## CaYCuTeSe2 in Cmcm, Ni on Cu's site
ML-r2SCAN+rVV10 with HSE06 band edges results
remark: further charges may be stable
ε(0/+1) − E_v: 0.29 eV

## ordered AlSb0.5P0.5 in P-4m2, point defect Si_P
ML-HSE06 results
remark: further charges may be stable
ε(0/+1) − E_v: 0.01 eV

## TiZnLa2O6 in P21/c, point defect Ta_Zn
ML-r2SCAN with HSE06 band edges results
remark: further charges may be stable
ε(0/+1) − E_v: 4.11 eV

## Y3CsF10 in Fm-3m, point defect Hf_Y
ML-r2SCAN with HSE06 band edges results
remark: further charges may be stable
ε(0/+1) − E_v: 7.82 eV